Machine-learning estimates, not calculations

orthorhombic Ba₂ZnAs₂(110) with a monoclinic PbTi₃O₇(001) overlayer / surrogate r2SCAN+rVV10 / work of separation W_sep 0.94 J/m^2
Pmmn RuB2(110) on Pa-3 CoS2(100) / surrogate r2SCAN+rVV10 / work of separation W_sep 1.85 J/m^2
hexagonal LaCu₂(10-11) with a rhombohedral Bi(0001) overlayer / surrogate r2SCAN+rVV10 / work of separation W_sep 1.42 J/m^2
SnSe(100) [Pnma] with a rhombohedral B₁₃C₂(01-12) overlayer / surrogate r2SCAN+rVV10 (remark: this method failed a lab check: work of separation) / work of separation W_sep 1.67 J/m^2
hexagonal LiNbO₂(0001) with a hexagonal Co(10-11) overlayer / surrogate r2SCAN+rVV10 (remark: this method failed a lab check: work of separation) / work of separation W_sep 1.01 J/m^2
cubic LaP(100) with a trigonal TiS₂(0001) overlayer / surrogate r2SCAN+rVV10 / work of separation W_sep 0.88 J/m^2
tetragonal ZrSiO₄(100) with a tetragonal CuAu(001) overlayer / surrogate r2SCAN+rVV10 (remark: this method failed a lab check: work of separation) / work of separation W_sep 1.12 J/m^2
rhombohedral CaSnO₃(0001) with a tetragonal Hf₂Ge(112) overlayer / surrogate r2SCAN+rVV10 (remark: this method failed a lab check: work of separation) / work of separation W_sep 1.34 J/m^2